Formula	Space group	System	Theory	Remark	Result
CrCaSnF$_7$	Pnma, #62	-	ML-r2SCAN+U	-	electron effective mass 6 m_e
Ir$_4$LaSb$_{12}$	Im$\bar{3}$, #204	-	ML-r2SCAN	-	resistivity at 300 K 135 μΩ cm
Ti$_3$CSb	R$\bar{3}$m, #166	(10$\bar{1}$1) surface	ML-BEEF-vdW, on RPBE's structures	-	adsorption energy of N by BEEF-vdW -2.2 eV
Rb2PbMgO4	P2/m	-	ML-HSE06	-	estimated band gap 2.5 eV
Ba2ScGaSe5	Cmc21	-	ML-HSE06	-	estimated band gap 2.0 eV
YCo$_3$ in contact with 6H-SiC(0001)	-	-	ML-r2SCAN with HSE06 band edges	this method failed a lab check	electron barrier 1.0 eV
PaScMg$_2$O$_6$	P2$_1$/c, #14	-	ML-r2SCAN	without LO-TO splitting	highest zone-center phonon 731 cm-1
Ag(111) on Si-ended La2SiO5(010) (X1 oxyorthosilicate structure)	-	-	ML-r2SCAN+rVV10 with HSE06 band edges	-	electron barrier 2.4 eV